Surrogate-model predictions

Compound & Symmetry & Case & Theory & Remark & Result \\
\hline
w-AlN & - & Se–Mn defect pair (SeN–MnAl) & ML-HSE06 & shallow levels aren't counted & donor level (+/0) above Ev 1.87 eV \\
monoclinic HfO2 & P21/c, No. 14 & N–N defect pair (N(i)–N(O)) & ML-predicted HSE06 & shallow levels aren't counted & transition level (6+/4+) above Ev 0.53 eV \\
zinc-blende GaAs & F-43m & O on As's site next to interstitial Li & ML-HSE06 & shallow levels aren't counted & transition level (2+/0) above Ev 0.46 eV \\
β-Ga2O3 & C2/m, No. 12 & Ga–I defect pair (Ga(i)–I(O)) & surrogate HSE06 & shallow levels aren't counted & transition level (5+/4+) above Ev 0 eV \\
C & Fd-3m, No. 227 & Mn–Al defect pair (Mn(i)–Al(C)) & ML-predicted HSE06 & shallow levels aren't counted & donor level (+/0) above Ev 3.06 eV \\
monoclinic ZrO2 & - & Zn–Y defect pair (ZnZr–YZr) & estimated HSE06 & shallow levels aren't counted & acceptor ionization energy (0/-) 0.83 eV \\
theta-Al2O3 & C2/m, No. 12 & C–Zr defect pair (C(i)–Zr(Al)) & ML-predicted HSE06 & shallow levels aren't counted & transition level (4+/3+) above Ev 0.02 eV \\
h-BN & - & vanadium at an interstitial site neighboring B-site P & estimated HSE06 & shallow levels aren't counted & acceptor ionization energy (0/-) 4.4 eV \\
diamond cubic Si & - & Cl–Pd defect pair (Cl(i)–Pd(Si)) & ML-predicted HSE06 & shallow levels aren't counted & acceptor ionization energy (0/-) 0.98 eV \\
4H-SiC & P63mc & Al on C's site next to interstitial O & estimated HSE06 & shallow levels aren't counted & triple donor level (3+/2+) above Ev 0.22 eV \\
zincblende GaP & - & H–W defect pair (H(i)–W(Ga)) & ML-predicted HSE06 & shallow levels aren't counted & double donor level (2+/+) above Ev 0.37 eV \\
wurtzite GaN & P63mc & Lu on Ga's site next to interstitial Mn & ML-HSE06 & shallow levels aren't counted & triple donor level (3+/2+) above Ev 0.61 eV \\
anatase TiO2 & I41/amd, No. 141 & Mg–Li defect pair (MgTi–LiTi) & estimated HSE06 & shallow levels aren't counted & transition level (3-/5-) above Ev 1.85 eV \\
bixbyite In2O3 & Ia-3, No. 206 & Zr–Re defect pair (ZrIn–ReIn) & surrogate HSE06 & shallow levels aren't counted & double donor level (2+/+) above Ev 2.48 eV \\
2H-MoS2 & P63/mmc & Si on Mo's site next to interstitial N & ML-HSE06 & shallow levels aren't counted & acceptor ionization energy (0/-) 0.39 eV \\
rutile GeO2 & - & H–Nb defect pair (H(i)–Nb(Ge)) & ML-estimated HSE06 & shallow levels aren't counted & transition level (2+/0) above Ev 3.55 eV \\
zincblende ZnS & F-43m, No. 216 & Zn–Y defect pair (Zn(i)–Y(Zn)) & estimated HSE06 & shallow levels aren't counted & transition level (+/-) above Ev 3.16 eV \\
zinc-blende SiGe & F-43m & P on Ge's site next to interstitial Fe, an ordered alloy & ML-estimated HSE06 & shallow levels aren't counted & double donor level (2+/+) above Ev 0.13 eV \\
diamond-cubic Ge & Fd-3m, No. 227 & Mn–F defect pair (Mn(i)–F(Ge)) & ML-estimated HSE06 & shallow levels aren't counted & donor level (+/0) above Ev 0.31 eV \\
HfSiO4 & I41/amd, No. 141 & Ta–Ga defect pair (TaHf–GaO) & ML-HSE06 & shallow levels aren't counted & double acceptor level (-/2-) above Ev 5.41 eV \\
alpha-quartz SiO2 & - & P–Be defect pair (PSi–BeSi) & surrogate HSE06 & shallow levels aren't counted & transition level (-/3-) above Ev 7.64 eV \\
InGaZnO4 & P2/m, No. 10 & S–Mn defect pair (SO–MnZn), an ordered alloy & ML-HSE06 & shallow levels aren't counted & donor level (+/0) above Ev 1.36 eV \\
2H-WSe2 & - & N–Cd defect pair (N(i)–Cd(W)) & surrogate HSE06 & shallow levels aren't counted & acceptor ionization energy (0/-) 0.53 eV \\
A-La2O3 & - & Ga–F defect pair (GaO–FO) & ML-estimated HSE06 & shallow levels aren't counted & transition level (4+/2+) above Ev 2.63 eV \\
rutile SnO2 & P42/mnm, No. 136 & Li–Cd defect pair (Li(i)–Cd(Sn)) & ML-estimated HSE06 & shallow levels aren't counted & donor level (+/0) above Ev 0.48 eV \\
rhombohedral LaAlO3 & - & Be–Ge defect pair (Be(i)–Ge(La)) & ML-HSE06 & shallow levels aren't counted & transition level (3+/+) above Ev 3.09 eV \\
α-BeO & - & W–Se defect pair (WBe–SeO) & ML-predicted HSE06 & shallow levels aren't counted & double donor level (2+/+) above Ev 4.57 eV \\
wurtzite ZnO & P63mc, No. 186 & Li–Ge defect pair (Li(i)–Ge(Zn)) & ML-HSE06 & shallow levels aren't counted & transition level (3+/+) above Ev 1.89 eV \\
zircon (ZrSiO4) & - & Sr–As defect pair (SrSi–AsO) & ML-HSE06 & shallow levels aren't counted & triple donor level (3+/2+) above Ev 1.92 eV \\
HfZrO4 & Pc, No. 7 & Na–Y defect pair (Na(i)–Y(Zr)), an ordered alloy & estimated HSE06 & shallow levels aren't counted & transition level (0/2-) above Ev 5.39 eV \\
cubic Sc2O3 & - & Ta–Mg defect pair (TaSc–MgSc) & estimated HSE06 & shallow levels aren't counted & double donor level (2+/+) above Ev 0.25 eV \\
B1 MgO & - & Ni–Na defect pair (Ni(i)–Na(i)) & estimated HSE06 & shallow levels aren't counted & transition level (4+/3+) above Ev 0.01 eV \\